Estimated by a model fitted to DFT

4H-SiC (P63mc), S on C's site next to Sb on C's site by surrogate HSE06 => E$_{bind}$ (Fermi energy at mid-gap, energy cost of separating the pair) -0.88 eV
beta-Si$_{3}$N$_{4}$, pair made of a Ga-for-Si substitution and the vanadium interstitial by ML-estimated HSE06 => E$_{bind}$ (Ga$_\text{Si}$′ + vanadium$_\text{i}$′ → (Ga$_\text{Si}$–vanadium$_\text{i}$)′′, energy cost of separating the pair) -0.3 eV
α-quartz SiO$_{2}$ (P3$_{2}$21), P$_\text{Si}$–Sr$_\text{Si}$ by ML-estimated HSE06 => E$_{bind}$ (P$_\text{Si}^{•}$ + Sr$_\text{Si}^{×}$ → (P$_\text{Si}$–Sr$_\text{Si}$)$^{•}$, energy cost of separating the pair) 1.19 eV
zinc-blende CdTe, Sc$_\text{Cd}$–V$_\text{Te}$ by ML-HSE06 => E$_{bind}$ (Fermi energy at the conduction band edge, energy cost of separating the pair) 0.19 eV
anatase TiO$_{2}$, Al$_\text{Ti}$–C$_\text{i}$ by estimated HSE06 => E$_{bind}$ (Al$_\text{Ti}$′ + C$_\text{i}^{••••}$ → (Al$_\text{Ti}$–C$_\text{i}$)$^{•••}$, energy cost of separating the pair) 1.08 eV
β-Ga$_{2}$O$_{3}$ (C2/m), Ge$_\text{Ga}$–La$_\text{Ga}$ by estimated HSE06 => E$_{bind}$ (Fermi level at the host's own trapped hole's level, energy cost of separating the pair) -0.14 eV
wurtzite AlN (P6$_{3}$mc), Zn$_\text{Al}$–N$_\text{i}$ by ML-estimated HSE06 => E$_{bind}$ (Zn$_\text{Al}^{×}$ + N$_\text{i}^{•}$ → (Zn$_\text{Al}$–N$_\text{i}$)$^{•}$, energy cost of separating the pair) 1.41 eV
alpha-CaF$_{2}$, V$_\text{Ca}$–Cr$_\text{i}$ by surrogate HSE06 => E$_{bind}$ (V$_\text{Ca}$′′ + Cr$_\text{i}^{•}$ → (V$_\text{Ca}$–Cr$_\text{i}$)′, energy cost of separating the pair) 1.89 eV
monoclinic HfO2 (P21/c), C on Hf's site next to F on O's site by estimated HSE06 => E$_{bind}$ (Fermi level at the host's own trapped hole's level, energy cost of separating the pair) 0.16 eV
wurtzite ZnO (P63mc), Cl on O's site next to Y on Zn's site by ML-HSE06 => E$_{bind}$ (neutral pair from neutral constituents, energy cost of separating the pair) -0.66 eV
monoclinic InGaZnO$_{4}$ (P2/m), P$_\text{Ga}$–V$_\text{Ga}$, an ordered alloy by ML-HSE06 => E$_{bind}$ (P$_\text{Ga}^{••}$ + V$_\text{Ga}$′′ → (P$_\text{Ga}$–V$_\text{Ga}$)$^{×}$, energy cost of separating the pair) 2.08 eV
ceria (CeO2) (Fm-3m), Cu on Ce's site next to Ge on Ce's site by ML-estimated HSE06 => E$_{bind}$ (Cu$_\text{Ce}$′′′ + Ge$_\text{Ce}^{×}$ → (Cu$_\text{Ce}$–Ge$_\text{Ce}$)′′′, energy cost of separating the pair) 0.55 eV